Formula	Space group	Theory	Permittivity at 633 nm (ε1)
PdRhZr₂	#225	ML-DFT (r2SCAN)	-6.3